About these data: all values are estimated by a machine-learned model of the named method and are neither calculated nor measured. Some random noise has been added.

If you need the relaxed separation energy per unit area for Sc(0001)/W2C(111) (ζ-Fe2N structure) with 6.8e14 atoms/cm² of Zr between film and substrate (remark: not checked against measurements), surrogate r2SCAN gives 3.0 J/m2.
The entry for an extra Pt atom between lattice sites held at the Al3V complex in silicon records the surrogate HSE06 neutral-interstitial binding energy as about 3.7 eV.
Method: surrogate r2SCAN; property: segregation energy (negative when the best interface site is more stable than a site inside the semiconductor); structure: one Zn atom in an interstitial position at the plane of contact between GdSi2 and Ge(111) (remark: an idealized interface); value: -2.5 eV.
Surrogate HSE06 interstitial trapping energy (energy before capture minus energy after, neutral charge states throughout) for Ge (Fd-3m) containing W at an interstitial site attached to the vacancy-dopant cluster Be3V: about 2.8 eV.
In surrogate r2SCAN, the interfacial dopant segregation energy associated with Yb3Si5 on SiGe(001) with substitutional Te at the interface (remark: an idealized interface) is -1.78 eV.
For the dopant segregation energy (best interface site relative to the semiconductor interior, negative if the interface is preferred) of Ga on the Si sublattice at the interface between Zr2Ni and SiGe(001) (remark: an idealized interface), surrogate r2SCAN yields about -1.10 eV.
For a system consisting of the ErGa3 (relaxed from COD 1525486)/Ge(001) heterointerface hosting an interstitial Cr atom (remark: an idealized interface), the surrogate r2SCAN segregation energy (energy change on moving the dopant from inside the semiconductor to its most stable interface site) is about -2.6 eV.
For the nearest-neighbour configuration of the Au_i defect and interstitial Cr in SiGe, ordered as zinc blende (the real alloy is random), we find the surrogate HSE06 neutral-state binding energy to be 0.92 eV.
Property: capture energy (drop in energy on adding one neutral interstitial to the neutral cluster); system: the F interstitial added to a single Ga2V defect in Ge (Fd-3m); surrogate HSE06 value: about 2.58 eV.
For reference, the surrogate r2SCAN+rVV10 work of adhesion (energy per area to part the interface into relaxed surfaces, leaving the impurity where the energy is lower) for Ir(111) deposited over B at a coverage of 0.38 ML on CeO2(111) (fluorite structure) (remark: this method failed a lab check: a work of adhesion's change between two substrates) is 2.6 J/m².
Within surrogate r2SCAN+rVV10, the relaxed film-substrate work of separation for V(110) deposited over 9.9 S atoms per square nanometre on rutile-type TiO2(100) (remark: this method failed a lab check: a work of adhesion's change between two substrates) comes to 0.36 J/m2.
Entry for ScNiGa2 (relaxed from COD 1522446) on Si(001) with N on the Si sublattice at the interface (remark: an idealized interface): surrogate r2SCAN dopant segregation energy (best interface site relative to the semiconductor interior, negative if the interface is preferred) = about -2.37 eV.
